Surrogate-model predictions

We ran ML-predicted r2SCAN+rVV10 on ScGe(010) deposited on NaCl(100) (remark: this method failed a lab check: work of separation) and found that its interfacial work of separation is 0.78 J/m2.

When YGa₂(0001) deposited on NbAs(001) is calculated with ML-predicted r2SCAN+rVV10, the interfacial work of separation is 3.44 J/m2.

When P6/mmm AlB2(10-11) on I4/mmm Cs2HgO2(101) is calculated with ML-predicted r2SCAN+rVV10 (remark: this method failed a lab check: work of separation), the interfacial work of separation is 0.35 J/m2.

When TiRe(111) deposited on KNdTe₂(0001) is calculated with ML-predicted r2SCAN+rVV10 (remark: this method failed a lab check: work of separation), the interfacial work of separation is 0.79 J/m2.

We ran ML-predicted r2SCAN+rVV10 on Re(101̄0) deposited on KPrTe₂(101̄4) (remark: this method failed a lab check: work of separation) and found that its interfacial work of separation is 1.65 J/m2.

When Bi₄Se₃(0001) deposited on ZrGe₂(001) is calculated with ML-predicted r2SCAN+rVV10, the interfacial work of separation is 0.69 J/m2.

When P6/mmm CoSn(10-10) on P-3m1 Sc2C(01-11) is calculated with ML-predicted r2SCAN+rVV10, the interfacial work of separation is 2.67 J/m2.

When Nb₂AlC(0001) deposited on TaNi₂(110) is calculated with ML-predicted r2SCAN+rVV10, the interfacial work of separation is 5.23 J/m2.